| compound | symmetry | case | method | remark | result |
|---|---|---|---|---|---|
| LiSrCuO2 | P4122 | - | ML-optB86b-vdW | - | estimated band gap 2.12 eV |
| W(100)/1L WSe2 junction | - | - | ML-r²SCAN+rVV10 with HSE06 band edges | this method failed a lab check | electron barrier 0.70 eV |
| melt-quenched amorphous Se-S-Si-Sb (34 at.% S, 12 at.% Si and 12 at.% Sb, balance Se) | - | - | an ML model of a learned potential | - | density 3.42 g/cm³ |
| LiBiTe2 | I-42d | at 300 K | ML-r²SCAN+rVV10 | - | isotopically pure lattice thermal conductivity 0.96 W/(m K) |
| In2P6Sb3Sn3Zr2 | #42 | - | ML-r²SCAN+rVV10 | - | bulk modulus 71 GPa |
| TiV2O7 | Pa-3 | (100) surface | ML-r²SCAN+U | - | ionization energy 8.81 eV |
| Gd2O9Si3 | #115 | - | ML-DFT (r2SCAN) | - | estimated band gap 4.55 eV |
| Al6BaF2O24Si3Y6 | #156 | - | ML-r²SCAN, without spin-orbit coupling, over all directions | - | mean electron effective mass 0.64 m_e |
| C8H8EuNO9 | #2 | - | ML-DFT (r2SCAN) | - | electronic permittivity 3.05 |
| PdTe2–AlGaSb2(001) interface | - | - | ML-DFT (r2SCAN) | - | interface energy 0.36 J/m² |
| CoGaMoTa | #216 | - | ML-DFT (r2SCAN) | - | plasma frequency 2.98 eV |
| Cmcm SrSn(010) on F-43m BAs(110) | - | - | ML-r²SCAN+rVV10 | this method failed a lab check | work of separation 0.90 J/m² |